Task: estimate the ML-r²SCAN+rVV10 with HSE06 band edges result for the TaN(11-20) [P-62m]/cubic CsPbCl₃(100) interface (remark: this method failed a lab check).
Answer: Φ_Bn 1.71 eV

Q: What does ML-r2SCAN meta-GGA give for Pa₃AsN₄ in No. 63?
A: The optical dielectric constant calculated with r2SCAN is 13.1.

Q: What does ML-r2SCAN meta-GGA give for non-crystalline Fe₅₉Ni₂₇B₆P₈ (at.%) (remark: a learned potential made the glass; the modulus is about 15% above a fully relaxed glass's)?
A: The tensile modulus is 139 GPa.

Task: estimate the ML-r²SCAN+rVV10 result for pyrite-type PdSb₂(100) deposited on antiperovskite Na₃OCl(100) (remark: this method failed a lab check).
Answer: work of separation 0.95 J/m²

Task: estimate the ML-DD-RSH-CAM result for hydrogen in an interstitial position in KRb₃Pd₂F₁₂ in No. 225 (remark: further charges may be stable).
Answer: E(0/−1) - E_VBM 6.73 eV

Task: estimate the ML-r2SCAN meta-GGA result for YCoCuGe2 in I-4m2.
Answer: ΔE_f -0.52 eV/atom

Task: estimate the ML-r²SCAN+rVV10 with HSE06 band edges result for Ag(111) on a NaTaO₃(120) (orthorhombic perovskite structure) substrate.
Answer: Φ_Bn 0.12 eV

Q: What does ML-r²SCAN with HSE06 band edges give for a substitutional niobium impurity at the oxygen site in Ba₃SiO₅ in No. 140 (Δμ at the growth limit of lowest defect ΔH_f) (remark: further charges may be stable)?
A: The defect formation energy E^f for a mid-gap Fermi level is 4.02 eV.